Estimated by a model fitted to DFT

## GaSb, Ca atom at an interstitial site carrying total charge +2, zinc-blende
ML-estimated HSE06 results
migration enthalpy: 1.29 eV

## rutile TiO2, arsenic substituting for oxygen paired with a manganese atom at an interstitial site
ML-estimated HSE06 results
remark: shallow levels aren't counted
transition level above valence band (+2/+1): 1.95 eV

## beta-Ga2O3 [C2/m], carbon atom occupying an oxygen site paired with nitrogen in place of one oxygen atom
ML-predicted HSE06 results
reaction energy gain for C_O(+4) + N_O(0) → C_O–N_O(+4): 1.74 eV

## ZnSe, 0 state of interstitially diffusing C, zinc-blende
ML-predicted HSE06 results
migration barrier: 1.19 eV

## InGaZnO4 [P2/m], Sc atom occupying a Zn site beside a Mg atom occupying a Ga site, an ordered alloy
ML-predicted HSE06 results
remark: shallow levels aren't counted
ε(+1/0) referenced to the valence band edge: 0.07 eV

## sphalerite-type CdTe, C at a site normally held by Te paired with an interstitial Be atom at nearest-neighbour distance
ML-HSE06 results
binding energy of the complex formed via C_Te(-2) + Be_i(+2) → C_Te–Be_i(0): 2.03 eV

## WS2, interstitial Mo [+1], bulk 2H
estimated r2SCAN results
migration barrier: 1.12 eV

## cassiterite (SnO2), As on O's site next to Ti on Sn's site
ML-predicted HSE06 results
remark: shallow levels aren't counted
+6/+5 thermodynamic level (from VBM): 0.01 eV

## wurtzite GaN, substitutional Ga on the N site next to the N interstitial
estimated HSE06 results
binding energy for all-neutral constituents: 2.04 eV

## bulk hexagonal BN, O on N's site next to Zr on B's site
ML-HSE06 results
remark: shallow levels aren't counted
thermodynamic charge transition level (+1/0) from the valence band: 2.88 eV

## α-quartz SiO2, Ga at an O site paired with Sn at a Si site
ML-estimated HSE06 results
binding energy when E_F lies at mid-gap: 1.43 eV

## α-Al2O3, complex of La at a site normally held by Al and In on the Al sublattice at nearest-neighbour separation
ML-estimated HSE06 results
complex binding energy, In_Al(0) + La_Al(+2) → In_Al–La_Al(+2): 0.21 eV

## 3C-SiC, single K interstitial immediately neighbouring the V_Si defect
ML-estimated HSE06 results
remark: shallow levels aren't counted
transition level for +1/0 relative to the VBM: 0.44 eV

## monoclinic HfO2, vacancy left by a missing O atom next to the N_O substitutional defect
estimated HSE06 results
binding energy of the complex formed via N_O(-1) + v_O(0) → N_O–v_O(-1): 0.08 eV

## C [Fd-3m], Sn substituting for C paired with interstitial N
ML-HSE06 results
binding energy for Sn_C(0) + N_i(-1) → Sn_C–N_i(-1): 0.69 eV

## monoclinic ZrO$_2$ [#14], interstitial vanadium diffusion, +5 charge state
estimated DFT-r2SCAN results
migration barrier: 1.98 eV